Neural-network predictions for known or invented materials (not simulated directly).

SnF2 (C2/m); ML-r2SCAN+rVV10; hole effective mass 1.59 m_e
Li2CuHfF8 (I-4); ML-DFT (r2SCAN); hole effective mass 31.1 m_e
Mg2BeB2H3N3F6 (R3); ML-HSE06 with spin-orbit coupling where it matters, averaged at 300 K, over all directions; direction-averaged hole mass from HSE06 2.44 m_e
NaTlRuF6 (P312); ML-DFT (r2SCAN); hole effective mass 17.0 m_e